crystal; space group; functional; result
RbMgRhF₆; Imma; ML-DFT (r2SCAN); electron density of states mass 6.2 m_e
PbTaO₃Br(101) surface; Pnma; ML-r2SCAN+rVV10; predicted gap at face 2.82 eV
AgIn2Sn; P4/mmm; ML-DFT (r2SCAN); interband ε2 (0.5 eV) 116
NbTiTe₄; P-3m1; ML-r2SCAN+D4; Young's modulus 51 GPa